Machine-learning estimates, not calculations

crystal, symmetry, case, theory, remark, result
wurtzite gallium mononitride, -, pair made of a gallium vacancy and an interstitial lithium atom, surrogate HSE06 hybrid DFT, shallow levels aren't counted, transition level above valence band (0/-1) 1.05 eV
ferroelectric orthorhombic hafnium(IV) oxide, -, pair made of tellurium incorporated on the oxygen sublattice and tungsten incorporated on the hafnium sublattice, ML-HSE06 hybrid DFT, shallow levels aren't counted, transition level above valence band (+6/+4) 0.84 eV
bixbyite diindium trioxide, -, pair made of arsenic incorporated on the oxygen sublattice and an indium vacancy, ML-predicted HSE06 hybrid DFT, shallow levels aren't counted, transition level above valence band (+4/+2) 1.6 eV
baddeleyite (zirconium(IV) oxide), -, pair made of indium incorporated on the zirconium sublattice and tungsten incorporated on the zirconium sublattice, ML-predicted HSE06 hybrid DFT, shallow levels aren't counted, transition level above valence band (0/-1) 3.74 eV
ZB gallium monoarsenide, -, pair made of chlorine incorporated on the arsenic sublattice and phosphorus incorporated on the gallium sublattice, surrogate HSE06 hybrid DFT, shallow levels aren't counted, transition level above valence band (+1/0) 1.02 eV
α-quartz SiO2, P3221, Na on Si's site next to P on O's site, ML-HSE06 hybrid DFT, shallow levels aren't counted, transition level above valence band (+1/0) 2.86 eV